# Values estimated by a neural network for possibly hypothetical materials (not simulated directly)

Formula	Functional	Interfacial energy σ [J m-2]
LaGe deposited on ZnO (000-1)	ML-r²SCAN	-4.29
Pt5Ga3 on Ge(110)	ML-r²SCAN	0.27
Cu2As on β-Ga2O3(001)	ML-r²SCAN	1.31
Er on CdTe(001)	ML-r²SCAN	-1.71